Crystal & Symmetry & System & Functional & Result \\
\hline
hexagonal La$_{3}$Cu$_{2}$In$_{3}$ & #189 & - & ML-r2SCAN & imaginary part of the interband dielectric function at 3 eV 10.7 \\
monoclinic CuPtTeO$_{6}$ & #15 & - & ML-r2SCAN & vibrational free energy F$_{vib}$ at T = 600 K -33 meV/atom \\
triclinic Lu$_{2}$ScInP$_{4}$O$_{16}$ (1 $\bar{1}$ 1) surface & #1 & from the bulk band edges & ML-HSE06 & EA 2.72 eV \\
orthorhombic Na$_{2}$CaTi$_{2}$Be$_{2}$P$_{2}$O$_{13}$ & #33 & - & ML-r2SCAN & maximum phonon frequency 1204 cm^-1 \\